Approximate values: calculated results with some random noise added.

Using approximate r2SCAN, we find that the three-dimensional diffusion barrier (upper limit) for diffusion of O-site C via O vacancies in hexagonal lanthanum(III) oxide (P$\bar{3}$m1, neutral) is 1.4 eV.
For C$_{\mathrm{i}}$ migration in zinc monoxide (+4 charge state), the three-dimensional diffusion barrier (upper limit) at the approximate r2SCAN level of theory is about 2.00 eV.
Within the approximate r2SCAN approximation, the three-dimensional diffusion barrier (upper limit) for Mn$_{\mathrm{i}}$ migration in gallium mononitride (+2 charge state, unpaired electrons: 5) takes the value 1.31 eV.
The entry for Br migration by the interstitial mechanism in BeO (P63mc, wurtzite, charge +1) records the approximate r2SCAN three-dimensional diffusion barrier (upper limit) as 2.32 eV.
Using approximate r2SCAN, we find that the activation barrier for migration along the (0 1 0) plane (upper bound) for He$_{\mathrm{i}}$ migration in polar orthorhombic hafnium dioxide (Pca2$_{1}$, neutral) is 1.18 eV.
The table lists the approximate r2SCAN three-dimensional diffusion barrier (upper limit) for C$_{\mathrm{i}}$ migration in zircon-type hafnium(IV) silicate (I4$_{1}$/amd, -2 charge state) as about 1.8 eV.
The three-dimensional diffusion barrier (upper limit) for Sn$_{\mathrm{i}}$ migration in monoclinic zirconium oxide (P2$_{1}$/c, +4 charge state), according to approximate r2SCAN, is about 2.3 eV.
Estimated three-dimensional diffusion barrier (upper limit) for W$_{\mathrm{i}}$ migration in zircon-type ZrSiO$_{4}$ (I4$_{1}$/amd, +6 charge state) (approximate r2SCAN): 2.08 eV.
Based on approximate r2SCAN, the three-dimensional diffusion barrier (upper limit) for Zn$_{\mathrm{i}}$ migration in monoclinic zirconium oxide (P2$_{1}$/c, +2 charge state) is estimated at about 2.49 eV.
Note on Ru migration by the interstitial mechanism in BeO (P63mc, wurtzite, charge +1, unpaired electrons: 1): three-dimensional diffusion barrier (upper limit) with approximate r2SCAN is about 2.00 eV.
Property: activation barrier for migration along the (1 0 0) plane (upper bound); system: diffusion of Hf-site Sn via Hf vacancies in monoclinic hafnium dioxide (P2$_{1}$/c, -4 charge state); approximate r2SCAN value: 3.38 eV.
With exchange and correlation described by approximate r2SCAN, the three-dimensional diffusion barrier (upper limit) for Pt migration by the interstitial mechanism in SiC (P63mc, 4H, charge +2) is about 2.38 eV.
Within approximate r2SCAN, the three-dimensional diffusion barrier (upper limit) for B$_{\mathrm{i}}$ migration in orthorhombic disilicon dinitride oxide (Cmc2$_{1}$, +3 charge state) comes to about 2.39 eV.
